In contrast, PrCo₁.₇₆As₂Ni₀.₀₄ [#139] has an ML-estimated lattice constant a of 3.698 Å.

Here, Rb₂PtBr₆ (#225) has an ML-estimated unit-cell parameter a of 9.94 Å.

Hg0.91Mn0.09Se (P63mc) (room temperature) — ML-estimated lattice parameter a: 8.84 Å

Nominal ML-estimated a lattice parameter of DySiAu (space group P63mc): 0.3746 nm

The ML-estimated lattice parameter of YbSi2Pt2 (I4/mmm) is 0.5253 nm (room temperature).